Surrogate-model predictions

* cubic InP (F4̄3m, no. 216), barium–phosphorus complex (Ba_In–P_In): surrogate DFT-HSE06 E_b (positive if bound) for (Ba_In–P_In)• formed from Ba_In′ + P_In•• 1.13 eV
* wurtzite GaN (P63mc), Cl on N's site next to interstitial Cr: surrogate DFT-HSE06 E_b (positive if bound) for (Cl_N–Crᵢ)× formed from Cl_N× + Crᵢ× 0.53 eV
* β-Ga₂O₃ (C2/m, no. 12), selenium–vacancy complex (Se_O–V_O): surrogate DFT-HSE06 (remark: shallow levels aren't counted) (6+/4+) thermodynamic transition level below the conduction band edge 4.11 eV
* zinc-blende SiGe (F4̄3m, no. 216), tin-on-silicon substitution neighboring a vanadium-on-germanium substitution, ordered alloy phase: ML-DFT-HSE06 (remark: shallow levels aren't counted) (+/-) thermodynamic transition level above the valence band edge 0.55 eV
* CaF2 (Fm-3m), Si migration by the interstitial mechanism, fluorite-type, charge -2: ML-DFT-HSE06 migration barrier 1.02 eV
* 4H-SiC (P6₃mc, no. 186), rhenium–vacancy complex (Re_C–V_C): surrogate DFT-HSE06 (remark: shallow levels aren't counted) (2+/+) thermodynamic transition level above the valence band edge 1.05 eV
* hafnium zirconium oxide HfZrO₄ (Pc, no. 7), arsenic–gallium complex (As_Zr–Ga_Zr), ordered alloy phase: ML-DFT-HSE06 (remark: shallow levels aren't counted) (+/0) thermodynamic transition level above the valence band edge 0.78 eV
* cubic In₂O₃, beryllium–scandium complex (Be_In–Sc_In): surrogate DFT-HSE06 E_b (positive if bound) for E_F = E_v + E_g/2 0.08 eV
* bulk 2H-WSe₂, interstitial gold (Auᵢ) diffusion, q=+1: estimated DFT-r2SCAN migration barrier 0.79 eV
* sinoite (Si₂N₂O), fluorine–zirconium complex (F_O–Zr_Si): ML-predicted DFT-HSE06 E_b (positive if bound) for neutral pair from neutral constituents 0.94 eV
* cubic AlAs, sodium–hydrogen complex (Na_Al–Hᵢ): surrogate DFT-HSE06 E_b (positive if bound) for (Na_Al–Hᵢ)′ formed from Na_Al′′ + Hᵢ• 1.45 eV
* hexagonal La₂O₃, phosphorus–tellurium complex (P_La–Te_O): ML-DFT-HSE06 E_b (positive if bound) for (P_La–Te_O)× formed from P_La× + Te_O× 1.61 eV
* α-Al₂O₃ (R3̄c, no. 167), chlorine–lithium complex (Cl_O–Li_Al): ML-DFT-HSE06 E_b (positive if bound) for (Cl_O–Li_Al)× formed from Cl_O• + Li_Al′ 1.65 eV
* polar orthorhombic HfO₂ (Pca2₁, no. 29), carbon–rhenium complex (C_Hf–Re_Hf): ML-DFT-HSE06 E_b (positive if bound) for (C_Hf–Re_Hf)•• formed from C_Hf× + Re_Hf•• 0.99 eV
* cubic diamond (C), beryllium–iron complex (Be_C–Feᵢ): estimated DFT-HSE06 (remark: shallow levels aren't counted) (2+/+) thermodynamic transition level above the valence band edge 0.26 eV
* zinc-blende CdTe (F-43m), C on Te's site next to P on Cd's site: estimated DFT-HSE06 (remark: shallow levels aren't counted) (+/-) thermodynamic transition level above the valence band edge 0.37 eV
* rhombohedral LaAlO₃, boron–indium complex (B_La–In_Al): estimated DFT-HSE06 (remark: shallow levels aren't counted) (3+/2+) thermodynamic transition level above the valence band edge 0.1 eV
* wurtzite AlN, silicon–vacancy complex (Si_N–V_Al): estimated DFT-HSE06 E_b (positive if bound) for (Si_N–V_Al)′′′ formed from Si_N′ + V_Al′′ 1.62 eV
* diamond cubic Si (Fd3̄m, no. 227), substitutional carbon impurity neighboring vanadium in an interstitial position: surrogate DFT-HSE06 E_b (positive if bound) for (C_Si–vanadiumᵢ)× formed from C_Si× + vanadiumᵢ× 0.26 eV
* rock-salt MgO, iron–nitrogen complex (Fe_Mg–N_O): ML-estimated DFT-HSE06 (remark: shallow levels aren't counted) (3+/2+) thermodynamic transition level below the conduction band edge 6.47 eV
* α-quartz SiO₂, yttrium–vacancy complex (Y_Si–V_Si): ML-estimated DFT-HSE06 (remark: shallow levels aren't counted) (-/2-) thermodynamic transition level above the valence band edge 4.47 eV
* quartz-type GeO₂, indium–vacancy complex (In_Ge–V_Ge): ML-DFT-HSE06 E_b (positive if bound) for (In_Ge–V_Ge)′′′′′ formed from In_Ge′ + V_Ge′′′′ -1.69 eV
* zinc-blende GaP, fluorine–nickel complex (F_P–Niᵢ): estimated DFT-HSE06 (remark: shallow levels aren't counted) (2+/0) thermodynamic transition level above the valence band edge 0.93 eV
* beta-Si3N4 (P63/m), S on N's site next to interstitial Cr: surrogate DFT-HSE06 E_b (positive if bound) for (S_N–Crᵢ)••• formed from S_N• + Crᵢ•• -1.23 eV